Machine-learning estimates, not calculations

{"formula": "orthorhombic Ir3Si4(100)/monoclinic hafnium triselenide (101) interface", "xc": "estimated r2SCAN+rVV10", "remark": "this method failed a lab check: work of separation", "work of interfacial separation [J/m2]": 1.4}
{"formula": "cubic silver oxide (100)/hexagonal InGaO3(10-12) interface", "xc": "estimated r2SCAN+rVV10", "work of interfacial separation [J/m2]": 1.25}